WHfAg$_{2}$O$_{6}$ in Pc | ML-TASK | estimated band gap 2.36 eV
amorphous arsenic-antimony-tellurium-selenium (22 at.% As, 21 at.% Sb, 47 at.% Te and 10 at.% Se) | ML-DFT-HSE06 (remark: a learned potential made the glass) | estimated band gap (tail states excluded) 1.34 eV
Ba$_{3}$As$_{2}$Se$_{8}$ in P2$_{1}$ | ML-r²SCAN+rVV10 | m$_{h}$* 0.94 m₀
V$_{3}$YbCa$_{4}$O$_{12}$ in Cm | ML-DFT-HSE06 | estimated band gap 2.07 eV
Be$_{2}$Pr$_{3}$B$_{5}$TeO$_{17}$ in C2/c, paired Pr-on-Te and Te-on-Pr antisites, charge: 0 | ML-DFT-r2SCAN | total energy change on exchanging the positions of two nearby atoms 4.50 eV
Y2Ta2Se7O in Cc | ML-DFT-HSE06 | estimated band gap 1.26 eV
Cr$_{2}$GaRbO$_{8}$ in C2/m, N$_{\mathrm{O}}$ center | ML-DFT-HSE06 (remark: further charges may be stable) | trap level E$_{t}$ − E$_{v}$ (+/0) 1.12 eV
Si(111) contacted by Zr$_{3}$Cu$_{4}$Si$_{2}$, with segregated As | ML-r²SCAN with HSE06 band edges (remark: this method failed a lab check) | n-type barrier height 0.28 eV